Wherever a method is named below, the value is a machine-learned estimate of what it would give, not a calculation or measurement. Some random noise has been added.

Entry for IrO2(110) covered first with Cl impurities at 1.0e15 cm⁻² and then with Al3Sc(111) (remark: not checked against measurements): surrogate r2SCAN work of separation (relaxed, with the impurity staying on whichever surface gives the lower energy) = about 2.28 J m-2.
The surrogate r2SCAN result for the dopant segregation energy (best interface site relative to the semiconductor interior, negative if the interface is preferred) of Ga on a host lattice site at the interface of Al0.6Nd0.4O1.5 on Si(100) (remark: an idealized interface; a learned potential made the glass) is -0.1 eV.
In this work, the pair binding energy for neutral pair from neutral constituents (energy released on pairing) for substitutional aluminum next to substitutional bromine (Al<sub>Si</sub>–Br<sub>Si</sub>) in diamond cubic silicon (#227) at the surrogate HSE06 level is about 2.2 eV.
For the E_b (> 0 is attractive) for neutral pair from neutral constituents of C on Si's site next to interstitial Mn in diamond cubic Si (Fd-3m), surrogate HSE06 yields 0.7 eV.
Turning to the Sn_Ge–As_Ge complex in rutile germanium dioxide, the surrogate HSE06 binding energy Eb for neutral pair from neutral constituents (positive = bound) amounts to 0.8 eV.
The surrogate HSE06 prediction for the binding energy (neutral defects, positive means attraction) of a chromium interstitial defect paired with gold replacing germanium (Cr_{i}–Au_{Ge}) in zincblende Si0.5Ge0.5 (#216, ordered alloy) is 1.9 eV.
For the Li interstitial at the interface between Hf0.7Ga0.3O1.85 and SiGe3(001) (remark: an idealized interface; a learned potential made the glass), the segregation energy (energy change on moving the dopant from inside the semiconductor to its most stable interface site) at the surrogate r2SCAN level of theory is -2.5 eV.
For the Sc0.9Hf0.1O1.55/Si(100) heterointerface hosting the Be-on-Si substitution (remark: an idealized interface; a learned potential made the glass), surrogate r2SCAN gives the best-site segregation energy as about -1.19 eV.
According to surrogate HSE06, the complex binding energy for neutral pair from neutral constituents (energy cost of separating the pair) for the Si-W pair (Si(Al)–Wᵢ) in alpha-Al₂O₃ (R3̄c, rhombohedral) equals about 1.18 eV.
If surrogate r²SCAN+rVV10 is used for the interface between Ca(111) and TiN(110) containing B at 0.38 monolayer coverage (remark: this method has passed no lab check, and failed one on pairs that react), the resulting work of separation after relaxation is 2.54 J m-2.
The surrogate HSE06 prediction for the binding energy (positive if they attract) (between neutral defects) of the N–Fe complex (N_O–Fe_i) in wurtzite beryllium oxide is 6.78 eV.
For a system consisting of the Sn-on-Si substitution at the buried interface of IrGa-covered Si(110) (remark: an idealized interface), the surrogate r2SCAN dopant segregation energy (positive if the dopant prefers the semiconductor interior to every interface site) is about -1.0 eV.
If you need the dopant segregation energy for the Cl_i defect at an interface site in the Hf0.9Si0.1O1.45N0.36/SiGe(100) stack (remark: an idealized interface; a learned potential made the glass), surrogate r2SCAN gives -4.1 eV.
